Surrogate-model predictions

Compound; Functional; Remark; Result
Ir(100) on KLaTe₂(01-12); ML-r²SCAN+rVV10; this method failed a lab check: work of separation; work of interfacial separation 2.2 J m⁻²
Mg(0001) on TaSi2(11−21) (C40 structure); ML-r²SCAN+rVV10; this method has passed no lab check, and failed one on pairs that react; work of separation (WoS) 2 J m⁻²
AlAs(110) on K₂SiF₆(111); ML-r²SCAN+rVV10; -; work of interfacial separation 0.2 J m⁻²
P2/c GdTaO4(001) on Fm-3m TmN(100); ML-r²SCAN+rVV10; -; work of interfacial separation 1.2 J m⁻²
Hf(0001) on GaF₃(10-14); ML-r²SCAN+rVV10; this method failed a lab check: work of separation; work of interfacial separation 3.5 J m⁻²
Bi(01-15) on CaIn₂P₂(10-10); ML-r²SCAN+rVV10; this method failed a lab check: work of separation; work of interfacial separation 0.5 J m⁻²
Rb₂SnCl₆(100) on SrCl₂(110); ML-r²SCAN+rVV10; -; work of interfacial separation 0.2 J m⁻²
ScPt₃(111) on Cr₂AlC(0001); ML-r²SCAN+rVV10; -; work of interfacial separation 5.2 J m⁻²